Estimates for ideal, clean interfaces

| Compound | Method | Remark | Ideal work of separation [J/m^2] |
|---|---|---|---|
| MoC(10$\bar{1}$0) (P$\bar{6}$m2)/InAs(111)A (F$\bar{4}$3m) | surrogate r²SCAN+rVV10 | this method failed a lab check: work of separation | 1.62 |
| P21/c Pd7Se2(001) on I4/mmm TiAl3(001) | surrogate r²SCAN+rVV10 | - | 4.16 |
| Ag(110) (Fm$\bar{3}$m)/Pd$_{4}$S(001) (P$\bar{4}$2$_{1}$c) | surrogate r²SCAN+rVV10 | - | 2.63 |
| Pm(0001) (P6$_{3}$/mmc)/CaP(10$\bar{1}$0) (P$\bar{6}$2m) | surrogate r²SCAN+rVV10 | this method failed a lab check: work of separation | 1.83 |